Calculated results with some random noise added

formula, symmetry, case, functional, remark, result
Ga2O3, C2/m, "He interstitial in the 0 charge state, β-phase", approximate r2SCAN, -, energy barrier for diffusion (excluding formation) (along [0 1 0]) 1.21 eV
fluorite-type CoSi2, -, Si-site As with an adjacent Si vacancy, approximate r2SCAN, -, kinetic barrier to long-range diffusion (in all three dimensions) 1.97 eV
SiC, -, "B substituting Si and migrating via a Si vacancy with charge 0, 4H, unpaired electrons: 1", approximate r2SCAN, -, long-range migration barrier (within the (0 0 1) plane) 6.32 eV
AlAs, F-43m, "Fe(i) in charge state 0, zinc-blende, unpaired electrons: 2", approximate r2SCAN, -, migration barrier (in all three dimensions) 0.67 eV
CdTe, F-43m, "Si_i^+2, zinc-blende", approximate r2SCAN, -, migration energy (in all three dimensions) 0.63 eV
LaAlO3, -, "Co_int(0), rhombohedral, unpaired electrons: 1", approximate r2SCAN, -, long-range migration barrier (in all three dimensions) 1.35 eV
HfO2, P21/c, "N_O–V_O pair in charge state -1, monoclinic", approximate HSE06, -, migration energy (along [0 1 0]) 2.87 eV
InGaZnO4, P2/m, "diffusing Si interstitials, q = +4, ordered crystalline", approximate r2SCAN, "In r2SCAN a form with the displaced host atom further from the guest, or the host further rearranged, lies up to 0.4 eV below the lowest compact form", migration barrier (along [0 1 0]) 2.37 eV